# Values estimated by a neural network (not calculations)

Ta5Si3 on ZnSe(110) by ML-r2SCAN meta-GGA → interfacial energy 1.5 J m-2